Neural-network predictions for materials that may not exist.

crystal	space group	method	result
N₉Nb₂Re₂ScZn	I4/mmm	ML-r²SCAN	transverse acoustic velocity 3.86 km s⁻¹
Sc18VCo14Au5	Cmcm	ML-r²SCAN	minimum plasma energy ħω_p 2.58 eV
Ba4(CN2)N2	Pnma	ML-r²SCAN	universal anisotropy factor AU 0.90
AlF₂H	C2/c	ML-r²SCAN shifted to the HSE06 gap	RI (long-wavelength limit) 1.462